# Output of a DFT surrogate for known or invented materials (not simulated directly)

GaMg6Pd [I4/mmm] / ML-DFT-r2SCAN / shear modulus 25.8 GPa
Sc8Zr4Cu [C2/m] / ML-DFT-r2SCAN / plasma frequency 1.96 eV
InAs–In0.25Al0.75As0.6875Sb0.3125 heterointerface on a (001) Al0.9375Ga0.0625As substrate / ML-HSE06 + spin-orbit coupling (remark: this method failed a lab check) / electron barrier from the first layer into the second 0.83 eV
Mo4Ta3V(20-21) surface [P-6m2] / ML-DFT-r2SCAN / work function 4.17 eV
chalcopyrite copper indium telluride(114) surface / ML-DFT-r2SCAN / surface energy 0.40 J/m2
ITe3Y [P-31m] / ML-r2SCAN+rVV10 (remark: without LO-TO splitting) / highest zone-center phonon 184 cm-1
SrZrF6 [R-3] / ML-DFT-r2SCAN / static dielectric constant 5.87
K2PuS4Zr [P2/m] / ML-DFT-r2SCAN / resistivity at 300 K 104 μΩ cm
Nb2Ni3S8 [Pbam], Ni vacancy (V_Ni) / ML-DFT-HSE06 (remark: further charges may be stable) / transition level above valence band (0/-1) 0.58 eV
LaSb5O12(10-14) covered by HfSe3(001) / ML-r2SCAN+rVV10 with HSE06 band edges / valence offset (film less substrate) 1.36 eV
GaNd3O6 [Cmc21], O vacancy (V_O) / ML-DFT-HSE06 (remark: further charges may be stable; 4f levels left out) / transition level above valence band (+1/0) 4.22 eV
CaScSi2 [Amm2] / ML-r2SCAN, quasi-harmonic to first order / mean linear thermal expansion at 300 K by r2SCAN 11.6 10⁻⁶/K
AlCr2Ti [F-43m] / ML-DFT-HSE06 / estimated band gap 0.00 eV
Co6CrMn5 [Immm] / ML-DFT-r2SCAN / estimated band gap 0.00 eV
BGaTe2 [I4/mcm], neutral Ga vacancy (V_Ga), Ga-rich / ML-r2SCAN+rVV10 / formation energy 0.12 eV
RhPd5Pt4 [C2/m], neutral Rh vacancy, Rh-rich / ML-DFT-r2SCAN / formation energy 0.92 eV
NaSiS3 [R-3], Mg on Na's site / ML-DFT-HSE06 (remark: further charges may be stable) / transition level above valence band (+1/0) 2.76 eV
CaCd2SeS2O12 [P1] / ML-DFT-r2SCAN / bulk modulus 56 GPa
SrTe2 [Pa-3], Cl dopant on a Te site (Cl_Te) / ML-r2SCAN+rVV10 with HSE06 band edges (remark: further charges may be stable) / transition level above valence band (+1/0) 0.51 eV
BiO3Y [R3c], migration of the O interstitial, path: the easiest / ML-r2SCAN on a learned potential's paths / migration barrier 1.03 eV
amorphous Bi51Si42B7 oxide / ML-r2SCAN with HSE06's shift (remark: a learned potential made the glass; this method failed a lab check) / estimated Tauc gap 4.01 eV
HfH2 on SiGe(100) / ML-r2SCAN with HSE06 band edges (remark: this method failed a lab check) / electron barrier 0.49 eV
Sc5Rh3 [P63/mcm], (10-11) surface / ML-DFT-r2SCAN / work function 3.32 eV
ScCoNiSi3 [I4/mmm] / ML-DFT-PBEsol / resistivity at 300 K 32.0 μΩ cm
amorphous Si53Ta30La11Ti6 oxide / ML-DFT-r2SCAN (remark: a learned potential made the glass) / static dielectric constant 9.4
ordered Ba0.5Sr0.5AlSiAs3 [Pna21] / ML-DFT-HSE06 / estimated band gap 1.43 eV
Ag6Te2Tl [P4/mmm] / ML-DFT-r2SCAN / formation energy -0.08 eV/atom
LaMg9Y2(0001) surface [R-3m] / ML-RPBE / adsorption energy of CO by RPBE -1.41 eV
ordered Mg0.5Cd0.5Se [I-42d] / ML-r2SCAN+rVV10 (remark: without LO-TO splitting) / highest zone-center phonon 292 cm-1
Al4B4Co3Ni3 [Cmmm] / ML-DFT-r2SCAN / estimated band gap 0.00 eV
HgMoO4 [C2/c] / ML-r2SCAN+rVV10 / shear modulus 29.7 GPa
gadolinium metal [P63/mmc], dilute S dopant / ML-DFT-r2SCAN / heat of solution from its element -2.55 eV